{"formula": "monoclinic Cu2Ag2Au5", "sg": "C2/m", "xc": "ML-r2SCAN", "enthalpy of formation [eV/atom]": -0.01}
{"formula": "Co2NiTeO6", "sg": "P2", "case": "O migration by the interstitial mechanism, path: the easiest", "xc": "ML-r2SCAN+U on a learned potential's paths", "E_m [eV]": 0.87}
{"formula": "monolayer ZrSe3 on Sn(100)", "xc": "ML-r2SCAN+rVV10", "unrelaxed work of separation W_sep [J m⁻²]": 0.69}
{"formula": "Hg0.125Zn0.4375Cd0.4375S0.4375Te0.5625/ZnTe heterojunction (substrate: InP(001))", "xc": "ML-HSE06 + SOC", "remark": "this method failed a lab check", "conduction band offset E_c(ZnTe) − E_c(Hg0.125Zn0.4375Cd0.4375S0.4375Te0.5625) [eV]": 1.09}
{"formula": "(0001)-oriented trigonal Ir2AlGe2 surface", "sg": "P-3m1", "xc": "an ML model of the study of adsorption in HSE06+D4 (starting from r2SCAN's structures)", "energy of adsorption of CO from the D4-corrected HSE06 hybrid functional [eV]": -1.13}
{"formula": "Si0.51K0.49O0.62N0.43 glass", "xc": "ML-r2SCAN with HSE06's shift", "remark": "a learned potential made the glass; this method failed a lab check", "predicted E_g (Tauc) [eV]": 4.16}
{"formula": "(110)-oriented orthorhombic La6Si3Ni3Ge2PPd surface", "sg": "Pmc2_1", "xc": "ML-r2SCAN", "work function [eV]": 2.90}
{"formula": "(102)-oriented monoclinic Ba7Sc7Ag7SnTe22 surface", "sg": "P2_1", "xc": "ML-r2SCAN+rVV10", "surface energy σ [J m⁻²]": 0.54}
{"formula": "Hf0.64Al0.36O1.24N0.39 glass", "xc": "ML-r2SCAN+rVV10", "remark": "a learned potential made the glass", "formation energy [eV/atom]": -3.04}
{"formula": "triclinic CaCuZn2F8", "sg": "P-1", "xc": "ML-r2SCAN", "m_h* [m₀]": 16.2}
{"formula": "orthorhombic CsBaBi2HS8", "sg": "Imm2", "xc": "ML-r2SCAN+rVV10", "average electron effective mass [m₀]": 0.61}
{"formula": "In0.6875Al0.3125Sb/InAs heterojunction (substrate: GaSb(001))", "xc": "ML-HSE06 + SOC", "remark": "this method failed a lab check", "valence band offset E_v(In0.6875Al0.3125Sb) − E_v(InAs) [eV]": 0.69}
{"formula": "BaO-TiO2 glass (molar ratio 90:10)", "xc": "ML-r2SCAN+rVV10", "remark": "a learned potential made the glass", "dens. [g cm⁻³]": 5.39}
{"formula": "monoclinic La2SnO", "sg": "P2_1/c", "xc": "ML-r2SCAN", "enthalpy of formation [eV/atom]": -2.07}
{"formula": "W", "sg": "Pm-3n", "case": "dilute Sn solute", "xc": "ML-r2SCAN", "E_sol relative to the pure solute element [eV]": 1.64}
{"formula": "(100)-oriented cubic HfNiRhZn surface", "sg": "F-43m", "xc": "ML-r2SCAN", "work function [eV]": 4.25}
{"formula": "largely disordered Tl on amorphous HfO2", "xc": "ML-r2SCAN", "remark": "a learned potential made the glass; this method failed a lab check", "effective work function of the metal on the dielectric [eV]": 3.89}
{"formula": "CdZn3Te4", "sg": "P-43m", "xc": "ML-r2SCAN+rVV10", "α_V/3 at 300 K [ppm/°C]": 7.7}
{"formula": "tetragonal CuSc7O12", "sg": "I4_1md", "xc": "ML-r2SCAN", "remark": "without LO-TO splitting", "ω_max(Γ) [cm^-1]": 669}
{"formula": "amorphous SiO2/HfO2 with an oxide layer of 50% Ce and 50% Y", "xc": "ML-r2SCAN", "remark": "a learned potential made the glass; this method failed a lab check; the HfO2 is largely crystalline", "threshold voltage shift [V]": -0.450}
{"formula": "Ir3Cd in contact with HfSiO4", "xc": "ML-r2SCAN", "remark": "a learned potential made the glass; this method failed a lab check", "effective work function of the metal on the dielectric [eV]": 4.39}
{"formula": "Zn0.3125Cd0.6875Se/In0.625Al0.25Ga0.125As on InP(001)", "xc": "ML-HSE06 + SOC", "remark": "this method failed a lab check", "conduction band offset E_c(In0.625Al0.25Ga0.125As) − E_c(Zn0.3125Cd0.6875Se) [eV]": 0.09}
{"formula": "bilayer BiAsO3", "xc": "ML-r2SCAN+rVV10", "remark": "this method failed a lab check", "work of adhesion [J m⁻²]": 0.372}
{"formula": "Al(001) on LiTaO3(10−10) (lithium niobate structure)", "xc": "ML-r2SCAN+rVV10", "remark": "this method failed a lab check", "interfacial work of separation [J m⁻²]": 1.02}
{"formula": "Ba4Sr8W3O21", "sg": "Pmmn", "xc": "ML-r2SCAN", "electronic contribution to the dielectric constant from r2SCAN": 3.87}
{"formula": "HfO2-Al2O3-ZrO2 glass (molar ratio 51.2:19:29.8)", "xc": "ML-r2SCAN+rVV10", "remark": "a learned potential made the glass", "formation energy [eV/atom]": -3.57}
{"formula": "Sc2ZrGeN", "sg": "Cmcm", "case": "(010) surface", "xc": "an ML model of the study of adsorption in HSE06 (starting from r2SCAN's structures)", "HSE06 adsorption energy of OH [eV]": -2.25}
{"formula": "KAlS2", "sg": "Pna21", "case": "(201) surface", "xc": "ML-r2SCAN", "VBM depth below vacuum [eV]": 4.81}
{"formula": "In2AsP with a Si0.9Sc0.1O1.95 overlayer", "xc": "ML-r2SCAN with hybrid band edges", "remark": "a learned potential made the glass; this method failed a lab check", "conduction band offset (Si0.9Sc0.1O1.95 relative to In2AsP) [eV]": 4.79}
{"formula": "(001)-oriented orthorhombic RuAl3 surface", "sg": "Pmmn", "xc": "ML-r2SCAN", "work function [eV]": 4.07}
{"formula": "Rb3ScSb2Te6", "sg": "Imm2", "xc": "ML-r2SCAN+rVV10", "m_h* [m₀]": 0.55}
{"formula": "rhombohedral B4C", "sg": "R-3m", "xc": "ML-r2SCAN", "static dielectric constant κ": 8.4}